Approximate values from a learned model for known or invented materials (not simulated directly)

| crystal | symmetry | system | functional | remark | result |
|---|---|---|---|---|---|
| P4/nmm ZrS(001) on P-6m2 GaSe(0001) | - | - | ML-r2SCAN+rVV10 with HSE06 band edges | this method failed a lab check | Ec − EF at the interface 0.1 eV |
| Na₂AgAs | Cmcm, #63 | neutral V_Ag center, Ag-rich conditions | ML-r2SCAN+rVV10 | - | energy of formation 1.3 eV |
| barium diazide (Ba(N₃)₂) | P2₁/m, #11 | O_N center | ML-r2SCAN with HSE06 band edges | further charges may be stable | trap level Et − Ev (1+/0) 2.0 eV |
| 47ZnO–36SnO₂–17GeO₂ glass (mol%) | - | - | ML-r2SCAN+rVV10 | a learned potential made the glass | formation energy E_f -1.7 eV atom⁻¹ |